Machine-learning estimates for possibly hypothetical materials.

When CaPd3B (P21/m) is calculated with ML-r2SCAN meta-GGA, the real permittivity ε′ at 633 nm is -1.

We ran ML-r2SCAN meta-GGA on Zr15Ga5Bi2C5N3 (P-3m1) and found that its real permittivity ε′ at 633 nm is -1.

We ran ML-r2SCAN meta-GGA on FeSc2Ag4 (Immm) and found that its real permittivity ε′ at 633 nm is -6.

When Y6Sb2Te3Se (C2/m) is calculated with ML-r²SCAN+rVV10, the real permittivity ε′ at 633 nm is 3.